# ML estimates (not first-principles results)

crystal; space group; case; functional; remark; result
amorphous Al2O3/largely disordered LaPb interface, interfacial oxygen 2 nm⁻²; -; -; ML-DFT-r2SCAN; "a learned potential made the glass; this method failed a lab check"; effective work function 3.38 eV
ScSi3Zn8; R3m; -; ML-DFT-r2SCAN; -; estimated band gap 0.00 eV
amorphous Si16.6P8.9B7.6O66.9; -; -; ML-r2SCAN with HSE06's shift; "a learned potential made the glass; this method failed a lab check"; estimated Tauc gap 7.80 eV
Dy on β-Ga2O3(010); -; -; ML-DFT-r2SCAN; -; interface energy -6.09 J/m²
amorphous (Zn0.6Ba0.4)O; -; -; ML-r2SCAN+rVV10; a learned potential made the glass; density 5.58 g/cm³
HfO2(010) [Pbca]/KHgF3(110) [Pm-3m] interface; -; -; ML-r2SCAN+rVV10 with HSE06 band edges; -; valence offset (film less substrate) -0.46 eV
P6/mmm ScB2(10-11) on Fm-3m Rb2Se(110), fit 2; -; -; ML-r2SCAN+rVV10 with HSE06 band edges; this method failed a lab check; electron barrier 0.20 eV
CsCl(110) [Pm-3m] covered by C(110) [Fd-3m]; -; -; ML-r2SCAN+rVV10; this method failed a lab check; work of separation 0.32 J/m²
Na2SrTa2O7; I4/mmm; -; ML-DFT-r2SCAN; -; hole mass 2.95 m_e
MnCo5; C2/m; -; ML-DFT-r2SCAN; -; plasma frequency 6.37 eV
RuAl(110) in contact with SnO2(110); -; -; ML-r2SCAN+rVV10 with HSE06 band edges; -; electron barrier -0.24 eV
Mg2Sn5O12; P-1; (112) surface; an ML model of the study of adsorption in HSE06 (starting from r2SCAN's structures); -; adsorption energy of F by HSE06 1.05 eV
1L MoSi2N4/TaS2; -; -; ML-r2SCAN+rVV10; -; unrelaxed work of separation 0.32 J/m²
Cmce Ga(100) on Pnma TiSi(001); -; -; ML-r2SCAN+rVV10; this method failed a lab check; work of separation 2.03 J/m²
Ta3Ga; P4/nmm; -; ML-DFT-r2SCAN; -; phonon-limited resistivity at 300 K 32.7 μΩ cm
rhombohedral B6Sb; R-3m; -; ML-DFT-r2SCAN; -; mean lattice thermal conductivity with one isotope of each element at 300 K by the Boltzmann equation in r2SCAN 112 W/(m K)
orthorhombic Sr2PO3N; Pnma; Al replacing O, in the growth that favours it most; ML-r2SCAN with HSE06 band edges; further charges may be stable; formation energy with Fermi level in mid gap 5.00 eV
triclinic Ce3Sb2AsSe9; P1; -; ML-r2SCAN+D4; -; formation energy -1.22 eV per atom
InP(110) [F-43m] covered by ZnSiAs2(110) [I-42d]; -; -; ML-r2SCAN+rVV10; this method failed a lab check; work of separation 1.37 J/m²
Fe3GaO6; R-3; Ga vacancy; ML-r2SCAN with HSE06 band edges; further charges may be stable; transition level above valence band (+1/0) 1.11 eV
orthorhombic BaCu4Zn3; Cmcm; -; ML-DFT-r2SCAN; -; estimated band gap 0.00 eV
amorphous Si0.322C0.678:H (41 at.% H, mass density 2.309 g cm⁻³); -; -; ML-r2SCAN+rVV10; a learned potential made the glass; Young's modulus 177 GPa
K5CuZrNbO5F6; P-1; -; ML-PBEsol+U; -; static dielectric constant 17.7
rhombohedral Zr2Zn3Al(01-15) slab; R-3m; -; ML-DFT-r2SCAN; -; work function 3.96 eV